A fitted model's guesses for materials that may not exist (not first-principles results)

[ML-r²SCAN] GaMgSr [C2/m]: modulus of elasticity in shear = 22.1 GPa
[ML-r²SCAN] BCoOBr2 [P21/m]: modulus of elasticity in shear = 8.9 GPa
[ML-r2SCAN+rVV10] Sn2TlCsBr2F4 [Cm]: modulus of elasticity in shear = 7.6 GPa
[ML-LDA] Zn5AuZr6 [Immm]: modulus of elasticity in shear = 38.5 GPa
[ML-r²SCAN] NbTi2Si6 [C222]: modulus of elasticity in shear = 141 GPa
[ML-r²SCAN] Li2Be3Zn3P2N8 [Pna21]: modulus of elasticity in shear = 121 GPa
[ML-r2SCAN+rVV10] C14H14O4 [P21]: modulus of elasticity in shear = 6.1 GPa
[ML-GGA-PBEsol] ditantalum pentoxide [P6/mmm]: modulus of elasticity in shear = 36.8 GPa
[ML-r²SCAN] Ta12Ti9Nb27Al16 [P-1]: modulus of elasticity in shear = 59 GPa
[ML-r²SCAN] Pd13Li2 [P4/mmm]: modulus of elasticity in shear = 52 GPa
[ML-r²SCAN] PtSc3Si2 [Cmcm]: modulus of elasticity in shear = 65 GPa
[ML-r²SCAN] K2RbH3 [Immm]: modulus of elasticity in shear = 9.6 GPa
[ML-r²SCAN] Sc3SiS2 [Immm]: modulus of elasticity in shear = 66 GPa
[ML-r2SCAN+rVV10] Bi2Ca3Sb [P63/mcm]: modulus of elasticity in shear = 19.6 GPa
[ML-r2SCAN+rVV10] Sr4Sb3 [I-43d]: modulus of elasticity in shear = 18.5 GPa
[ML-r2SCAN+rVV10] Mg2SeTe [P-4m2]: modulus of elasticity in shear = 14.9 GPa
[ML-r2SCAN+rVV10] AuLa4TeSe2 [P2/m]: modulus of elasticity in shear = 27.2 GPa
[ML-r²SCAN] Ru5Cu4Li3 [P4/mmm]: modulus of elasticity in shear = 59 GPa
[ML-r2SCAN+U] BiZnMnLaO6 [I-4]: modulus of elasticity in shear = 54 GPa
[ML-r²SCAN] GaSi6Ag3SnPo2 [Cmmm]: modulus of elasticity in shear = 27.5 GPa
[ML-r²SCAN] SnBiF5 [C2/c]: modulus of elasticity in shear = 12.6 GPa
[ML-r²SCAN] Zn5Ca2Si [Cmcm]: modulus of elasticity in shear = 35.6 GPa
[ML-r²SCAN] NaPd3Hg5 [Amm2]: modulus of elasticity in shear = 16.7 GPa
[ML-r²SCAN] MnLa2Si8 [P4/mmm]: modulus of elasticity in shear = 66 GPa